Output of a DFT surrogate for materials that may not exist (not simulated directly)

## CuSeO4 [Pnma]
ML-r2SCAN results
remark: without LO-TO splitting
maximum zone-center phonon frequency (no LO-TO splitting): 924 cm^-1

## C₅H₁₀N₂O₆ [P2₁]
ML-r2SCAN results
remark: without LO-TO splitting
maximum zone-center phonon frequency (no LO-TO splitting): 3559 cm^-1

## As8 Fe3 Ru7 Ti7 [P6₃mc]
ML-r2SCAN results
shear modulus: 84 GPa

## As2 Mg3 O8 [C2/c]
ML-r2SCAN+rVV10 results
compression modulus: 93 GPa

## film of TiPt₈ on H-terminated diamond (111)
ML-r2SCAN with HSE06 band edges results
remark: this method failed a lab check
n-type Schottky barrier: 4.76 eV

## Hf1 Pd2 Zn1 [Pmmn]
ML-r2SCAN results
estimated E_gap: 0.00 eV

## Pm-3n Mo3Ga(110) on Pnna BiTaO4(110)
ML-r2SCAN+rVV10 with HSE06 band edges results
remark: this method failed a lab check
n-type Schottky barrier: 1.06 eV

## HfZn2Al [Ama2]
ML-r2SCAN results
intraband plasma frequency: 4.73 eV

## Ce1 Mn1 Se3 (001) [Pnma]
ML-r2SCAN results
vacuum work function: 5.25 eV

## CuC₂NH₂Br (2L)
ML-r2SCAN+rVV10 results
remark: this method failed a lab check
work of adhesion (Wad): 0.269 J/m2

## Co1 P1 Sc2 [P2₁/m]
ML-PBEsol results
compression modulus: 120 GPa

## TiSi on SiGe(001)
ML-r2SCAN with HSE06 band edges results
remark: this method failed a lab check
n-type Schottky barrier: 0.62 eV

## Fe1 Ga1 Si1 [F4̄3m]
ML-r2SCAN results
intraband plasma frequency: 4.89 eV

## Mo1 O11 Ta2 Tl2 Zr1 (001) [P1̄]
ML-r2SCAN results
ionization energy: 6.21 eV

## film of Ag₃In on AlGaN₂ (0001̄)
ML-r2SCAN results
interfacial energy per unit area (γ_int): 1.76 J/m2

## glassy KSbTeSe (atomic ratio K:Sb:Te:Se = 13:28:13:46)
ML-r2SCAN+rVV10 results
remark: a learned potential made the glass
ΔE_form: -0.28 eV/atom

## ML BiOBr in contact with Ir (111)
ML-r2SCAN+rVV10 with HSE06 band edges results
remark: this method failed a lab check
n-type Schottky barrier: 0.02 eV

## CsV6Se8 [P-6]
ML-r2SCAN results
ρ(300 K): 268 μΩ-cm

## Dy1 F12 Sc2 [Fdd2]
ML-PBEsol+U results
remark: without LO-TO splitting
maximum zone-center phonon frequency (no LO-TO splitting): 629 cm^-1

## In1 La1 O3 [P6₃cm]
ML-r2SCAN results
average linear thermal expansion coefficient at 300 K: 7.0 ppm/K

## BaBi6O [R-3m], (0001) surface
ML-r2SCAN results
surface energy: 0.19 J/m2

## film of Cr (110) on Hf-terminated SrHfO₃ (010) (orthorhombic perovskite type)
ML-r2SCAN+rVV10 with HSE06 band edges results
n-type Schottky barrier: 1.89 eV

## glassy SiBN:H (30 at.% Si, 27 at.% B, 19 at.% N and 24 at.% H, ρ = 2.500 g/cm³)
ML-r2SCAN results
remark: a learned potential made the glass
static dielectric constant: 12.9

## olivine-type Mg₂GeSe₄, Ge vacancy
ML-HSE06 results
remark: further charges may be stable
charge-state transition level (+/0) referenced to the VBM: 1.23 eV

## P2 Rh1 Ru1 Sr1 [I4̄m2]
ML-r2SCAN results
intraband plasma frequency: 3.74 eV

## amorphous Hf87Fe13 oxide
ML-r2SCAN results
remark: a learned potential made the glass
static dielectric constant: 19.1

## cubic La (111)/NaErS₂ (101̄4), fit 2
ML-r2SCAN+rVV10 with HSE06 band edges results
remark: this method failed a lab check; 4f levels left out
n-type Schottky barrier: 0.25 eV

## MgCuGe [P4/nmm], (101) surface
an ML model of the study of adsorption in HSE06 (starting from r2SCAN's structures) results
hybrid-DFT (HSE06) adsorption energy for *H: -0.20 eV

## Hf1 N2 Nb1 (115) [P4/mmm]
ML-r2SCAN+rVV10 results
surface energy: 2.04 J/m2

## Nb2 O9 Sr5 [I4/mmm]
ML-HSE06 results
estimated E_gap: 0.00 eV

## a-HfSiO₄–Zr₃Be interface
ML-r2SCAN results
remark: a learned potential made the glass; this method failed a lab check
effective gate work function φm,eff: 3.89 eV

## TaSi₂ (0001) on TiC (100)
ML-r2SCAN+rVV10 results
remark: this method failed a lab check
ideal work of separation (W_sep): 3.20 J/m2